Machine-learning estimates, not calculations

Calculations on Br on O's site next to Mo on Si's site in HfSiO4 (I41/amd) with ML-HSE06 hybrid DFT yield an E<sub>b</sub> for neutral defects (positive means attraction) of 1.8 eV. Calculations on the copper-sodium pair (Cu<sub>i</sub>–Na<sub>i</sub>) in Si with estimated HSE06 hybrid DFT yield an E<sub>b</sub> for Cu<sub>i</sub><sup>×</sup> + Na<sub>i</sub><sup>•</sup> + e⁻ ⇌ (Cu<sub>i</sub>–Na<sub>i</sub>)<sup>×</sup> (positive means attraction) of 0.37 eV. With ML-predicted HSE06 hybrid DFT, we obtain for C on O's site next to P on Ti's site in tetragonal SrTiO3 (I4/mcm) an E<sub>b</sub> for E<sub>F</sub> at midgap (positive means attraction) of 0.92 eV. Calculations on the aluminum-vacancy pair (Al<sub>Si</sub>–Va<sub>Si</sub>) in α-quartz O<sub>2</sub>Si with ML-predicted HSE06 hybrid DFT yield an E<sub>b</sub> for Al<sub>Si</sub><sup>×</sup> + Va<sub>Si</sub><sup>×</sup> ⇌ (Al<sub>Si</sub>–Va<sub>Si</sub>)<sup>×</sup> (positive means attraction) of 1.82 eV. Calculations on the tin-iron pair (Sn<sub>Ga</sub>–Fe<sub>i</sub>) in GaN with surrogate HSE06 hybrid DFT yield an E<sub>b</sub> for Sn<sub>Ga</sub><sup>•</sup> + Fe<sub>i</sub><sup>•</sup> ⇌ (Sn<sub>Ga</sub>–Fe<sub>i</sub>)<sup>••</sup> (positive means attraction) of -0.59 eV. Calculations on a substitutional indium impurity at the hafnium site next to vanadium in an interstitial position in monoclinic HfO<sub>2</sub> with ML-HSE06 hybrid DFT yield an E<sub>b</sub> for In<sub>Hf</sub>′ + vanadium<sub>i</sub><sup>•••</sup> ⇌ (In<sub>Hf</sub>–vanadium<sub>i</sub>)<sup>••</sup> (positive means attraction) of 1.12 eV. Calculations on a substitutional phosphorus impurity at the oxygen site next to vanadium in an interstitial position in OZn with surrogate HSE06 hybrid DFT yield an E<sub>b</sub> for E<sub>F</sub> at midgap (positive means attraction) of 1.97 eV. With ML-HSE06 hybrid DFT, we obtain for the oxygen-selenium pair (O<sub>N</sub>–Se<sub>N</sub>) in beta-N<sub>4</sub>Si<sub>3</sub> (P6<sub>3</sub>/m, #176) an E<sub>b</sub> for O<sub>N</sub>′ + Se<sub>N</sub><sup>•</sup> ⇌ (O<sub>N</sub>–Se<sub>N</sub>)<sup>×</sup> (positive means attraction) of 1.21 eV. With ML-predicted HSE06 hybrid DFT, we obtain for the aluminum-sulfur pair (Al<sub>Zr</sub>–S<sub>O</sub>) in monoclinic O<sub>2</sub>Zr an E<sub>b</sub> for Al<sub>Zr</sub>′ + S<sub>O</sub><sup>×</sup> ⇌ (Al<sub>Zr</sub>–S<sub>O</sub>)′ (positive means attraction) of 1.24 eV. With ML-estimated HSE06 hybrid DFT, we obtain for Se on S's site next to interstitial Be in 2H-MoS2 (P63/mmc) an E<sub>b</sub> for neutral defects (positive means attraction) of 0.04 eV. With estimated HSE06 hybrid DFT, we obtain for Re on Ga's site next to interstitial Mn in InGaZnO4 (P2/m) (an ordered alloy) an E<sub>b</sub> for Re<sub>Ga</sub><sup>•••</sup> + Mn<sub>i</sub><sup>••</sup> ⇌ (Re<sub>Ga</sub>–Mn<sub>i</sub>)<sup>•••••</sup> (positive means attraction) of -1.42 eV. Calculations on Fe on Zr's site next to Sc on Hf's site in HfZrO4 (Pc) (an ordered alloy) with ML-estimated HSE06 hybrid DFT yield an E<sub>b</sub> for E<sub>F</sub> at midgap (positive means attraction) of -0.09 eV. With ML-predicted HSE06 hybrid DFT, we obtain for the gallium-gallium pair (Ga<sub>i</sub>–Ga<sub>i</sub>) in β-Ga<sub>2</sub>O<sub>3</sub> an E<sub>b</sub> for Ga<sub>i</sub><sup>•</sup> + Ga<sub>i</sub><sup>•••</sup> ⇌ (Ga<sub>i</sub>–Ga<sub>i</sub>)<sup>••••</sup> (positive means attraction) of -0.61 eV. Calculations on the fluorine-hydrogen pair (F<sub>i</sub>–H<sub>i</sub>) in C (Fd-3m, #227) with estimated HSE06 hybrid DFT yield an E<sub>b</sub> for F<sub>i</sub>′ + H<sub>i</sub>′ ⇌ (F<sub>i</sub>–H<sub>i</sub>)′′ (positive means attraction) of -0.6 eV. With ML-HSE06 hybrid DFT, we obtain for the fluorine-sulfur pair (F<sub>O</sub>–S<sub>O</sub>) in c-In<sub>2</sub>O<sub>3</sub> an E<sub>b</sub> for F<sub>O</sub><sup>•</sup> + S<sub>O</sub><sup>••••••</sup> ⇌ (F<sub>O</sub>–S<sub>O</sub>)<sup>•••••••</sup> (positive means attraction) of -1.48 eV. Calculations on the tungsten-hydrogen pair (W<sub>Ca</sub>–H<sub>i</sub>) in fluorite CaF<sub>2</sub> with estimated HSE06 hybrid DFT yield an E<sub>b</sub> for W<sub>Ca</sub><sup>×</sup> + H<sub>i</sub>′ ⇌ (W<sub>Ca</sub>–H<sub>i</sub>)′ (positive means attraction) of 1.32 eV. With ML-predicted HSE06 hybrid DFT, we obtain for the phosphorus-tin pair (P<sub>O</sub>–Sn<sub>Al</sub>) in α-Al<sub>2</sub>O<sub>3</sub> an E<sub>b</sub> for neutral defects (positive means attraction) of 3.82 eV. Calculations on the iron-iron pair (Fe<sub>W</sub>–Fe<sub>W</sub>) in tungstenite (S<sub>2</sub>W) (P6<sub>3</sub>/mmc, #194) with ML-HSE06 hybrid DFT yield an E<sub>b</sub> for neutral defects (positive means attraction) of 0.2 eV. With ML-predicted HSE06 hybrid DFT, we obtain for the vacancy-copper pair (Va<sub>P</sub>–Cu<sub>i</sub>) in InP an E<sub>b</sub> for Va<sub>P</sub>′ + Cu<sub>i</sub><sup>•</sup> ⇌ (Va<sub>P</sub>–Cu<sub>i</sub>)<sup>×</sup> (positive means attraction) of 0.97 eV. Calculations on the iron-niobium pair (Fe<sub>B</sub>–Nb<sub>B</sub>) in h-BN with ML-predicted HSE06 hybrid DFT yield an E<sub>b</sub> for neutral defects (positive means attraction) of 1.38 eV. With estimated HSE06 hybrid DFT, we obtain for the bromine-chlorine pair (Br<sub>Te</sub>–Cl<sub>i</sub>) in CdTe an E<sub>b</sub> for Br<sub>Te</sub><sup>•</sup> + Cl<sub>i</sub>′ ⇌ (Br<sub>Te</sub>–Cl<sub>i</sub>)<sup>×</sup> (positive means attraction) of 0.65 eV. Calculations on the carbon-fluorine pair (C<sub>Se</sub>–F<sub>i</sub>) in SeZn with ML-predicted HSE06 hybrid DFT yield an E<sub>b</sub> for C<sub>Se</sub><sup>×</sup> + F<sub>i</sub>′ ⇌ (C<sub>Se</sub>–F<sub>i</sub>)′ (positive means attraction) of 0.9 eV. With ML-HSE06 hybrid DFT, we obtain for the carbon-nitrogen pair (C<sub>N</sub>–N<sub>i</sub>) in AlN an E<sub>b</sub> for C<sub>N</sub><sup>•</sup> + N<sub>i</sub><sup>•</sup> ⇌ (C<sub>N</sub>–N<sub>i</sub>)<sup>••</sup> (positive means attraction) of 3.13 eV. Calculations on the scandium-tantalum pair (Sc<sub>Al</sub>–Ta<sub>Al</sub>) in rhombohedral AlLaO<sub>3</sub> (R-3c, #167) with ML-predicted HSE06 hybrid DFT yield an E<sub>b</sub> for neutral defects (positive means attraction) of 0.21 eV. With surrogate HSE06 hybrid DFT, we obtain for the silicon-nitrogen pair (Si<sub>La</sub>–N<sub>i</sub>) in hexagonal La<sub>2</sub>O<sub>3</sub> an E<sub>b</sub> for Si<sub>La</sub><sup>•</sup> + N<sub>i</sub><sup>••</sup> ⇌ (Si<sub>La</sub>–N<sub>i</sub>)<sup>•••</sup> (positive means attraction) of 0.78 eV. With surrogate HSE06 hybrid DFT, we obtain for C on Ge's site next to a vacancy of Si in zinc-blende SiGe (F-43m) (an ordered alloy) an E<sub>b</sub> for C<sub>Ge</sub><sup>×</sup> + Va<sub>Si</sub><sup>•</sup> ⇌ (C<sub>Ge</sub>–Va<sub>Si</sub>)<sup>•</sup> (positive means attraction) of 0.19 eV. Calculations on the silver-lithium pair (Ag<sub>Sn</sub>–Li<sub>i</sub>) in α-OSn with estimated HSE06 hybrid DFT yield an E<sub>b</sub> for Ag<sub>Sn</sub>′ + Li<sub>i</sub><sup>•</sup> ⇌ (Ag<sub>Sn</sub>–Li<sub>i</sub>)<sup>×</sup> (positive means attraction) of 0.46 eV. With surrogate HSE06 hybrid DFT, we obtain for the arsenic-carbon pair (As<sub>O</sub>–C<sub>i</sub>) in rutile GeO<sub>2</sub> (P4<sub>2</sub>/mnm, #136) an E<sub>b</sub> for As<sub>O</sub><sup>•</sup> + C<sub>i</sub><sup>••</sup> ⇌ (As<sub>O</sub>–C<sub>i</sub>)<sup>•••</sup> (positive means attraction) of 2.07 eV. Calculations on Nb on C's site next to interstitial H in 4H-SiC (P63mc) with estimated HSE06 hybrid DFT yield an E<sub>b</sub> for neutral defects (positive means attraction) of 2.83 eV.